These calculated values have been blurred a little, so none is exact

## wurtzite GaN, complex formed by calcium replacing gallium and phosphorus replacing nitrogen
approximate HSE results
remark: Ca_Ga–P_N can rearrange into a lower defect
pair binding energy (Fermi energy at mid-gap, isolated defects minus complex): -0.27 eV

## zincblende InP [No. 216], complex formed by oxygen replacing phosphorus and a phosphorus-site vacancy
approximate HSE results
remark: the host may rearrange around O_P–v_P(+2)
pair binding energy (O_{P}⁺ + V_{P}⁺ -> (O_{P}-V_{P})²⁺, isolated defects minus complex): -0.23 eV